Learned estimates of DFT results for real and hypothetical materials (not first-principles results):

When Sr vacancy (V_Sr) diffusion in orthorhombic SrBiO(BO₃) (Pnma) (ion charge: 2, path: the easiest) is calculated with ML-HSE06 on a learned potential's paths, the diffusion energy barrier is 2.48 eV.

When monoclinic CsTh₂Sb₃O₁₂ (C2/c) is calculated with ML-HSE06, the estimated Eg is 4.34 eV.

We ran ML-DD-RSH-CAM on As_Si in hexagonal Si₃As₄ (P6₃/m) (remark: further charges may be stable) and found that its (+/0) thermodynamic transition level above the valence band edge is 0.71 eV.

When a single aluminum impurity atom in beta-W is calculated with ML-r2SCAN, the solution energy referenced to the solute's elemental chemical potential is 0.01 eV.

We ran ML-r2SCAN+rVV10 on 1L PtS₂ on a NbN(100) electrode and found that its work per unit area to rigidly separate the interface is 1.98 J m-2.

We ran ML-r2SCAN with HSE06 band edges on Ta on Al's site in InAlO3 (P63/mmc) (remark: further charges may be stable) and found that its (0/-) thermodynamic transition level above the valence band edge is 4.29 eV.

When non-crystalline As₅₇S₄₃ is calculated with ML-r2SCAN with HSE06's shift (remark: a learned potential made the glass; this method failed a lab check), the estimated E_Tauc is 1.60 eV.

When Sᵢ in monoclinic Ge₂Pb₃S₁₀ (P2₁) is calculated with ML-r2SCAN+rVV10 with HSE06 band edges (remark: further charges may be stable), the (0/-) thermodynamic transition level above the valence band edge is 1.46 eV.

We ran ML-r2SCAN+rVV10 on Sr2MgBiP (Cmc21) and found that its electron band mass is 0.30 m_e.

When monoclinic AgGaO₂ (P2₁) is calculated with ML-r2SCAN, the estimated Eg is 0.66 eV.

When the (0001) surface of Mo3ReOs (R-3m) is calculated with ML-r2SCAN, the work function φ is 4.31 eV.

When non-crystalline AlMgScOxNy (Al:Mg:Sc = 78:16:6, O:N = 63:37) is calculated with an ML model of a learned potential, the dens. is 3.00 g cm⁻³.

When trigonal Sc₂WN₄ (P3̄m1) is calculated with ML-r2SCAN (remark: without LO-TO splitting), the highest phonon wavenumber at q = 0 (without LO–TO splitting) is 977 cm^-1.

When PbS2 (P2/m) is calculated with ML-r2SCAN, the estimated Eg is 0.44 eV.

We ran ML-r2SCAN+rVV10 on cubic Cs₂RbFeH₆ (Fm3̄m) and found that its estimated Eg is 0.93 eV.

When orthorhombic Pb₂Sb₂O₇ (Pbcm) is calculated with ML-r2SCAN+U+rVV10, the bulk modulus K is 123 GPa.

When a crystalline TiAlN₂ gate on amorphous Al₂O₃, interfacial oxygen 2 nm⁻² is calculated with ML-r2SCAN (remark: a learned potential made the glass; this method failed a lab check), the WF_eff is 3.83 eV.

When amorphous Si21Ti7Ta46Se26 is calculated with ML-r2SCAN+rVV10 (remark: a learned potential made the glass), the formation energy is -0.48 eV atom⁻¹.

When NbN2 (C2/m) is calculated with ML-r2SCAN, the modulus of rigidity is 128 GPa.

When the tetragonal Bi₂OS₂(001)/hexagonal WS₂(0001) heterojunction is calculated with ML-r2SCAN+rVV10 with HSE06 band edges, the valence band offset Ev(Bi₂OS₂) − Ev(WS₂) is -0.11 eV.

When Nb₂Se₃ on GaSb(001) is calculated with ML-r2SCAN, the interfacial energy is 0.66 J m-2.

When cubic Fr₂NaEuF₆ (Fm3̄m) is calculated with ML-r2SCAN+rVV10, the modulus of rigidity is 23.9 GPa.

We ran ML-r2SCAN, quasi-harmonic to first order on rhombohedral Ca₂IrCu₃ (R3̄m) and found that its r2SCAN-calculated average linear thermal expansivity at room temperature is 14.1 ×10⁻⁶ K⁻¹.

We ran ML-r2SCAN+rVV10 on tetragonal CdSiAs₂(110)/cubic CaF₂(110) (remark: this method failed a lab check) and found that its work of separation W_sep is 0.59 J m-2.

When an OsY gate on amorphous SiO₂ is calculated with ML-r2SCAN (remark: a learned potential made the glass), the unrelaxed Wad is 2.20 J m-2.

We ran ML-r2SCAN on La2SiP2O2 (Ibam) and found that its low-frequency dielectric constant is 19.9.

When Sr2Cu4PdSn3 (P-4m2) is calculated with ML-r2SCAN, the plasma frequency ωp is 4.64 eV.

We ran ML-r2SCAN+rVV10 on amorphous Ge52S48 (remark: a learned potential made the glass) and found that its dens. is 3.73 g cm⁻³.

When orthorhombic CaB₂O₄(101) contacted by orthorhombic Cr₃C₂(001) is calculated with ML-r2SCAN+rVV10 with HSE06 band edges (remark: this method failed a lab check), the electron barrier height is 2.51 eV.

We ran ML-r2SCAN+rVV10 on trigonal Rb₃Th₃Ga₃Br₂₀ (P3̄m1) and found that its hole effective mass is 7.5 m_e.

When a triclinic ordered Cd₀.₅Hg₀.₅Te(011̄) slab (P1̄) (from the bulk band edges) is calculated with ML-r2SCAN, the valence band maximum below the vacuum level is 5.30 eV.

We ran ML-r2SCAN with HSE06 band edges on ZrGa on α-Ga₂O₃(0001) (remark: this method failed a lab check) and found that its electron barrier height is 0.16 eV.